Estimates for ideal, clean interfaces

* monoclinic MoTe2(001) on an YPO4(100) substrate: estimated r2SCAN+rVV10 (remark: this method failed a lab check: work of separation) W_sep 0.4 J m-2
* NbAs(103) on a TeO2(110) substrate: estimated r2SCAN+rVV10 (remark: this method failed a lab check: work of separation) W_sep 0.9 J m-2